Estimated by a model fitted to DFT

Compound; Space group; Case; Functional; Remark; Result
NiSi2; -; vacancy-assisted Pd on Si sites (with V_Si), fluorite-type; ML-predicted r2SCAN; -; rate-limiting migration barrier 1.87 eV
monoclinic ZrO2; P21/c; nearest-neighbour pair of a single S atom replacing O and an extra F atom between lattice sites; estimated HSE06; -; energy lowering upon pairing, S_O(+6) + F_i(0) → S_O–F_i(+6) 1.59 eV
C; Fd-3m; interstitial C immediately neighbouring Na at an interstitial site; ML-predicted HSE06; -; binding energy (positive if they attract) (C_i(0) + Na_i(+1) → C_i–Na_i(+1)) 1.38 eV
orthorhombic Si2N2O; -; C-on-N substitution in the first coordination shell of one Hf atom in place of a host Si atom; surrogate HSE06; -; reaction energy gain for C_N(+1) + Hf_Si(0) + h⁺ → C_N–Hf_Si(+2) -0.03 eV
wurtzite GaN; -; nearest-neighbor pair of calcium in place of one gallium atom and carbon at a nitrogen site; ML-estimated HSE06; shallow levels aren't counted; E(+4/+2) − E_VBM 0.62 eV
quartz-type GeO2; -; N_i^+1; surrogate r2SCAN; -; migration energy 1.36 eV
zinc-blende InP; -; substitutional Si on the In site paired with B at a site normally held by In at nearest-neighbour distance; ML-predicted HSE06; -; binding energy for all-neutral constituents -0.09 eV
SiC; -; +3 state of Y on Si moving with a neighbouring V_Si, 4H; surrogate r2SCAN; -; migration energy 4.71 eV
zinc-blende ZnS; -; interstitial H next to interstitial Mn; ML-predicted HSE06; -; E_B (neutral) 2.39 eV
ZrSiO4; -; interstitially diffusing Pd [+2], zircon-type; ML-r2SCAN; -; migration barrier 0.84 eV
monoclinic HfO2; P21/c; Lu on Hf's site next to interstitial Hf; estimated HSE06; shallow levels aren't counted; ε(+3/+2) referenced to the valence band edge 3.68 eV
A-La2O3; -; defect pair of substitutional phosphorus on the oxygen site and an interstitial vanadium atom; estimated HSE06 hybrid DFT; shallow levels aren't counted; transition level above valence band (0/-1) 4.36 eV